These notes report only estimates from a machine-learned model of what the named methods would give, not calculations or measurements. Some random noise has been added.

Within ML-estimated HSE06, the binding energy (positive if they attract) (between neutral defects) for the (Pd_Si–N_i) defect complex in alpha-quartz O2Si (P3221) comes to 3.40 eV.
For reference, the ML-estimated HSE06 binding energy (positive if they attract) (between neutral defects) for the Bi-Au pair (Bi(O)–Au(i)) in cassiterite (SnO2) is 1.1 eV.
The predicted binding energy (positive if they attract) (between neutral defects) for a defect pair of a Nb interstitial defect and Sb incorporated on the O sublattice in antiferrodistortive SrTiO₃, using ML-estimated HSE06, is 3.2 eV.
The predicted binding energy (positive if they attract) (between neutral defects) for substitutional sodium on the calcium site paired with an interstitial nickel atom (Na_Ca–Ni_i) in cubic CaF2, using ML-estimated HSE06, is 8.2 eV.
Turning to the complex formed by C substituting for O and Br substituting for O in Cu₂O (Pn3̄m, cubic), the ML-estimated HSE06 association energy (neutral defects, positive means attraction) amounts to 2.3 eV.
What does ML-estimated HSE06 give for the complex binding energy for neutral pair from neutral constituents (energy released on pairing) of the P_O–F_O complex in α-quartz germanium oxide (P3_121, #152)? about 2.8 eV.
Turning to Si at a site normally held by Se in the first coordination shell of substitutional S on the Se site in ML MoSe2, the ML-estimated HSE06 defect binding energy (pair and separate parts all uncharged, positive means bound) amounts to about 0.4 eV.
Within ML-estimated HSE06, the complex binding energy for neutral defects (isolated defects minus complex) for a chromium interstitial defect adjacent to a nickel interstitial defect in cubic scandium oxide (Ia-3, cubic) comes to 1.3 eV.
Note on Na at the Ga position paired with Ni at the Ga position in zincblende GaAs: pairing energy (neutral pair from neutral constituents, positive means attraction) with ML-estimated HSE06 is 0.57 eV.
The ML-estimated HSE06 data give the binding energy (neutral defects, > 0 is attractive) for Ba on Al's site next to interstitial Zr in rhombohedral LaAlO3 (R-3c) as about 5.3 eV.
Turning to a Ru–Te defect pair ($\mathrm{Ru_{Ga}}$–$\mathrm{Te_{Sb}}$) in GaSb, the ML-estimated HSE06 binding energy (positive if they attract) (between neutral defects) amounts to about 0.4 eV.
Based on ML-estimated HSE06, the binding energy (positive if they attract) (between neutral defects) for a complex of an interstitial nickel atom and a missing magnesium atom (Niᵢ–V_Mg) in MgO is estimated at 7.76 eV.
ML-estimated HSE06 binding energy (positive if they attract) (between neutral defects) for As on O's site next to Bi on O's site in α-quartz SiO2 (P3221): 0.85 eV.
Based on ML-estimated HSE06, the Eb (neutral defects, energy released on pairing) for the tantalum–cobalt complex (Taᵢ–Coᵢ) in CuAu-I ordered In₀.₅Ga₀.₅As (P-4m2, ordered arrangement of the alloy atoms) is estimated at 1.6 eV.
Q: What is the ML-estimated HSE06 pair stabilization energy (energy saved by combining two neutral defects into a neutral complex) for a single Au adatom as a nearest neighbour of a single H adatom in ML WSe2? A: about 2.4 eV.
Note that the ML-estimated HSE06 defect-pair binding energy for a complex of one Ti atom adsorbed on the sheet and an added Cl atom on top of the layer at nearest-neighbour separation in ML WSe2 (remark: all defects neutral) is 4.4 eV.
Note on N on As's site next to Zr on In's site in CuAu-I ordered InGaAs2 (P-4m2, an ordered alloy): association energy for neutral pair from neutral constituents (positive = bound) with ML-estimated HSE06 is 1.25 eV.
